# Predictions of a model fitted to DFT for real and hypothetical materials (not calculations)

ML-r2SCAN with HSE06 band edges run on post-aragonite BaCO₃, hydrogen at an interstitial site (Hᵢ), in the growth that favours it most (remark: further charges may be stable) finished: E_form (E_F at midgap) = 1.92 eV
an ML model of the study of a defect (r2SCAN, against HSE06's band edges, with one trapped carrier's self-interaction removed) run on In4SnS4 (Pa-3), Sb on Sn's site (remark: further charges may be stable) finished: ΔE_f of the defect at midgap under optimal growth conditions for its formation = 0.03 eV
ML-r2SCAN+rVV10 with HSE06 band edges run on LaMg₃Bi₃ (R3̄), substitutional calcium impurity at the lanthanum site (Ca_La), in the growth that favours it most (remark: further charges may be stable) finished: E_form (E_F at midgap) = 0.04 eV
ML-r2SCAN with HSE06 band edges run on CrFeS₂F₂ (P6₃/mmc), substitutional manganese impurity at the iron site (Mn_Fe), in the growth that favours it most (remark: further charges may be stable) finished: E_form (E_F at midgap) = 0.30 eV
ML-r2SCAN with HSE06 band edges run on Li₂CdO₂ (I4/mmm), native cadmium interstitial (Cdᵢ), in the growth that favours it most (remark: further charges may be stable) finished: E_form (E_F at midgap) = 2.78 eV
ML-r2SCAN with HSE06 band edges run on ZnS3 (Im-3), C on S's site, in the growth that favours it most (remark: further charges may be stable) finished: E_form (E_F at midgap) = 3.27 eV
ML-r2SCAN+rVV10 with HSE06 band edges run on VO(AsO₄) (P4/n), native vanadium interstitial, in the growth that favours it most (remark: further charges may be stable) finished: E_form (E_F at midgap) = 1.04 eV
ML-r2SCAN with HSE06 band edges run on GaBAs₂ (P4̄m2), gallium vacancy defect (Vac_Ga), in the growth that favours it most (remark: further charges may be stable) finished: E_form (E_F at midgap) = 1.94 eV
ML-r2SCAN with HSE06 band edges run on CdV2O6 (C2/m), F on O's site, in the growth that favours it most (remark: further charges may be stable) finished: E_form (E_F at midgap) = -0.35 eV
ML-r2SCAN with HSE06 band edges run on Li₅AlSe₄ (Pbca), native lithium interstitial (Liᵢ), in the growth that favours it most (remark: further charges may be stable) finished: E_form (E_F at midgap) = 0.09 eV
ML-r2SCAN+rVV10 with HSE06 band edges run on ordered LiGa₀.₅Al₀.₅Te₂ (I4̄), substitutional gold impurity at the gallium site (Au_Ga), in the growth that favours it most (remark: further charges may be stable) finished: E_form (E_F at midgap) = 0.97 eV
ML-r2SCAN with HSE06 band edges run on ScNbO4 (Cmcm), O vacancy, in the growth that favours it most (remark: further charges may be stable) finished: E_form (E_F at midgap) = 0.79 eV